Surrogate-model predictions

Calculations on P on Si's site next to interstitial Mn in 4H-SiC (P63mc) with estimated HSE yield a pair binding energy (EF at the VBM, > 0 is attractive) of -1.12 eV.